Mn2Al8Co4Pt3 [Pmm2, No. 25] by ML-r²SCAN => magnitude of the spin polarization at the Fermi level 1.0 %